Estimates, from a fitted model

For each compound: ML-estimated energy gap [electron volts]; ML-estimated Debye temperature [kelvin]; ML-estimated energy of formation [eV/atom]; ML-estimated relative permittivity; ML-estimated bulk modulus B [GPa]
CsCdBiTe3 (Cmcm) is 0.9 121 -0.59 18 15.8
Hf3Eu4O12 is 3.6 422 -3.70 21 170
Te2.83Sb2Se0.17 is 0.32 167 -0.13 200 36.1
Ni(GaP)3 (P21) is 1.0 411 -0.51 18 87
Na2Hg3Te4 is 1.2 120 -0.45 20 25.1
Eu0.99Ba0.01HBr is 2.4 218 -1.63 9 35.3
LiZn0.99Cd0.01P is 2.1 497 -0.67 13 64
Ba2Sc2O4.98Cl0.02 is 4.7 397 -3.54 17 108